ML estimates:

Ni3Y2S4 (Fmmm, #69) | ML-DFT (r2SCAN) | permittivity at 633 nm (ε1): 4.8
Ti3SrO7 (Pnma, #62) | ML-DFT (r2SCAN) | elastic constant (C12): 37 GPa